Estimates, from a fitted model

The ML-estimated elastic modulus of Y0.96Ce0.04 is 63 GPa.